Output of a DFT surrogate for materials that may not exist.

According to ML-r2SCAN, Ce1 Hf5 in P6/mmm has a daylight transmittance of a 10 nm film of 19.3 %.

According to ML-r2SCAN, B4 V1 in Immm has a daylight transmittance of a 10 nm film of 28.0 %.

At the ML-r2SCAN level, CrFeAl5 in P4/mmm shows a daylight transmittance of a 10 nm film of 23.2 %.

At the ML-r2SCAN level, Al2 Rh3 Zn1 in P4/mmm shows a daylight transmittance of a 10 nm film of 27.5 %.